Values estimated by a neural network for real and hypothetical materials (not first-principles results)

At the ML-r2SCAN with HSE06's shift level, amorphous La14.7Hf14.7Zr6.4O64.2 (remark: a learned potential made the glass; this method failed a lab check) shows an estimated optical gap E_opt from Tauc extrapolation of 5.34 eV.
According to ML-HSE06 + spin-orbit coupling, AlP/In0.125Ga0.875As0.25P0.75 on GaP(001) (remark: this method failed a lab check) has a VBO (first layer − the second layer) of -0.89 eV.
At the ML-r2SCAN+rVV10 level, the GaCdCl4(001) surface (P-1, #2) shows a VBM depth below vacuum of 7.11 eV.
At the ML-HSE06 + spin-orbit coupling level, the In0.0625Al0.9375P0.9375Sb0.0625/Si interface on a (001) Si0.5Ge0.5 substrate (remark: this method failed a lab check) shows a VBO (first layer − the second layer) of -0.47 eV.
At the ML-r²SCAN level, K2PaMnW2O12 (C2/c) shows a r2SCAN-calculated ε_inf of 4.38.
According to ML-r²SCAN, the In5Ba(21-31) surface (P6/mmm, #191) has a work function of 3.56 eV.
According to ML-r²SCAN, the Nb5Ti14O4N17(12-2) surface (P-1, #2) has a work function of 2.87 eV.
At the ML-r²SCAN level, AlCa9Ge3Cl9 (P1, #1) shows a G of 17.2 GPa.